Output of a DFT surrogate for possibly hypothetical materials (not calculations)

lanthanum iron oxide LaFeO3 (space group No. 167), (10-11) face, from the bulk band edges | ML-r²SCAN | ionization potential (IP): 4.73 eV
Cr2CoSnTeO10 (space group No. 2) | ML-r2SCAN+U+rVV10 | conduction-band effective mass: 4.8 m_0
potassium hafnium arsenide KHf2As3 (space group No. 164) | ML-r2SCAN+rVV10 | bulk modulus K: 64 GPa
Sr2P2Se6 (space group P21/c), N on Se's site | ML-HSE (remark: further charges may be stable) | (0/−1) defect level above the top of the valence band: 0.79 eV
crystalline Ru3Pt on amorphous Al2O3 with 4.5 O/nm² between them | ML-r²SCAN (remark: a learned potential made the glass) | unrelaxed work of separation: 1.43 J/m2
BiTaO4(010) (Pnna)/As2Te3(100) (C2/m) heterointerface | ML-r2SCAN+rVV10 with HSE06 band edges | valence band offset (BiTaO4 relative to As2Te3): -1.24 eV
crystalline VC/a-HfO2 stack, with 2 interfacial O atoms per nm² | ML-r²SCAN (remark: a learned potential made the glass; this method failed a lab check) | effective metal work function: 5.21 eV
C18H28N4O2S2Si (space group No. 15) | ML-r2SCAN+rVV10 | conduction-band effective mass: 6.7 m_0
amorphous Zr12Te54Se34 | ML-r2SCAN+rVV10 (remark: a learned potential made the glass) | ΔEf: -0.21 eV atom⁻¹
ordered K0.25Li0.75F (space group No. 121) | ML-r2SCAN+rVV10 | valence-band hole effective mass: 5.2 m_0
zinc uranium oxide ZnUO4 (space group No. 65), neutral missing O atom, O-rich | ML-r²SCAN | formation energy: 3.83 eV
palladium rhodium fluoride PdRhF6 (space group No. 110) | ML-r2SCAN and HSE06 | electronic part of the relative permittivity (εel): 5.50